Estimates, from a fitted model

For each compound: ML-estimated fusion temperature [K]; ML-estimated thermal conductivity [W/(m K)]; ML-estimated formation enthalpy [eV per atom]; ML-estimated shear modulus [GPa]; ML-estimated Debye θ [kelvins]
Ba2Mg4Fe3Sn = 1018 1.7 -0.15 22.1 234
SmMo6Se8 = 1595 1.4 -0.8 38.0 255
intermetallic Ni2Co11 = 1663 120 -0.03 80 454
Cl4Sn [P2/c] = 303 1.2 -1.1 4.73 136
Cu3Si (tricopper silicide) [Pnma] = 1216 80 -0.09 61 396
cesium lanthanum oxide CsLaO2 = 1919 1.9 -2.9 34.0 270
iron neodymium sulfide Fe2Nd2S5 = 1631 1.5 -1.5 36.2 296
potassium technetium bromide K2TcBr6 = 856 0.70 -1.3 7.4 142